Estimates for ideal, clean interfaces

[surrogate r2SCAN+rVV10] LaZn(100)/CaWO₄(001) junction (remark: this method failed a lab check: work of separation): ideal work of separation (W_sep) = 2.19 J/m^2
[surrogate r2SCAN+rVV10] Mo₂C(010)/CoGa(110) junction: ideal work of separation (W_sep) = 3.71 J/m^2
[surrogate r2SCAN+rVV10] HoTl(100)/Cu₂CdGeSe₄(001) junction (remark: this method failed a lab check: work of separation): ideal work of separation (W_sep) = 2.89 J/m^2
[surrogate r2SCAN+rVV10] MgAl₂Se₄(0001)/CdCl₂(0001) junction: ideal work of separation (W_sep) = 0.23 J/m^2
[surrogate r2SCAN+rVV10] MnO(100)/NaCl(100) junction: ideal work of separation (W_sep) = 0.4 J/m^2
[surrogate r2SCAN+rVV10] Sr₂Ge(010)/BaMg₂Sb₂(0001) junction: ideal work of separation (W_sep) = 1.09 J/m^2
[surrogate r2SCAN+rVV10] KLaS₂(10-14)/Ba₂ZrO₄(001) junction: ideal work of separation (W_sep) = 1.12 J/m^2
[surrogate r2SCAN+rVV10] Al(001)/Ti-terminated PbTiO₃(100) stack (remark: this method failed a lab check: a work of adhesion's change between two substrates): separation work = 1.26 J/m^2